None of the values below was calculated or measured; each is a machine-learned estimate of what the named method would yield. Some random noise has been added.

The surrogate HSE06 prediction for the defect-pair binding energy of a defect pair in MoS2 (P63/mmc) with substitutional H on the S site next to Na at an interstitial site (remark: all defects neutral) is about 1.6 eV.
If surrogate r2SCAN+rVV10 is used for rock salt-type NaF(001) covered first with F at 1/2 monolayer coverage and then with CuAu(101) (remark: this method failed a lab check: a work of adhesion's change between two substrates), the resulting work of separation after relaxation is 0.39 J/m².
With exchange and correlation described by surrogate r2SCAN, the work of separation (relaxed, with the impurity staying on whichever surface gives the lower energy) for the TiAl(101)-on-TiSi-ended Mn5Si3-type Ti5Si3(0001) interface carrying S at 0.79 monolayer coverage (remark: not checked against measurements) is 1.4 J/m².
For reference, the surrogate HSE06 pair binding strength (energy by which the neutral pair lies below its separate neutral constituents) for Ta substituting for In next to the Li_Ga substitutional defect in crystalline InGaZnO4, with Ga and Zn ordered in rows is about 3.8 eV.
